{"compound": "Mg3GaBi2", "space_group": "C2/m", "method": "ML-r2SCAN+rVV10", "zero-point vibrational energy [meV atom⁻¹]": 24}
{"compound": "AlSiO3", "space_group": "P-31m", "method": "ML-r2SCAN", "frequency of the strongest IR mode [cm-1]": 708}
{"compound": "Cu4Al4Mn3Sc3Si", "space_group": "I4/mmm", "method": "ML-r2SCAN", "universal anisotropy": 0.3}
{"compound": "Ca10TiSnO20Al4", "space_group": "C2/m", "method": "ML-r2SCAN", "cohesive energy Ec including the spin-orbit interaction [eV/atom]": 6.0}
{"compound": "Pb2Ir2Nd2BaKO12", "space_group": "Cc", "method": "ML-r2SCAN", "remark": "4f moments left out", "μ0M [T]": 0.01}
{"compound": "Ni3C2Ga", "space_group": "P6_3/mmc", "method": "ML-r2SCAN", "σ_abs/V for a small spherical nanoparticle in water at λ = 400–700 nm [μm²/μm³]": 16}
{"compound": "Mo4MgLi8P2O20", "space_group": "P2_1/c", "method": "ML-r2SCAN+U and HSE06", "ionic dielectric constant": 7}
{"compound": "GdSrSiN3 (0 1 0) surface", "space_group": "Cmce", "method": "ML-r2SCAN", "isotropic surface stress f (tensile positive) [N/m]": 1.1}